Estimates, from a fitted model

# ML-estimated atomic volume [Å^3]; ML-estimated polycrystalline Young's modulus [GPa]; ML-estimated bulk modulus B [gigapascals]
HfCu₃ | 14.08, 131, 135
FeAg₂Sb₆H₆C₄ | 17.49, 33.9, 26.6
Ho₄Ti₃Se₁₂ | 22.5, 83, 68
ScNi₃B₄ | 9.28, 299, 217
K₂HgBr₄ | 34.9, 13.9, 12.5
Rb₂PdS₂ | 26.4, 44.8, 37.6
P1 Sr4Al2H22CO20 | 9.43, 49.7, 37.1
Co3GeSn | 13.50, 196, 166
Rb₂SbPbCl₁₁ | 30.2, 15.0, 11.6
O₁₂P₄Rb₂Sr | 15.72, 51, 35.7
LiZnAsP₂O₁₁ | 12.37, 81, 65
P1̄ NaCuSi₄HO₁₀ | 12.05, 72, 49.7
Ce3SnN0.546O0.08F0.364 | 25.2, 91, 71
InSn₂ClO₃ | 19.01, 48.7, 37.9
KHfF₅ | 14.52, 49.5, 37.9
MnAl13 | 16.36, 131, 84
RbFeP₂Sb₃S₉ | 24.7, 33.4, 24.0
Y₃Si₃H₂Cl₂₃ | 27.8, 15.4, 11.7
Tm₂HgTe₄ | 32.5, 45.6, 42.3
ZrInAu | 21.8, 143, 114
LaSi₂BiO₇ | 13.52, 120, 95
Rb₄SiO₄ | 20.0, 35.3, 37.2
Al6CdS6Se4 | 23.5, 52, 38.1
Cs₆AlAs₃ | 39.4, 17.5, 17.8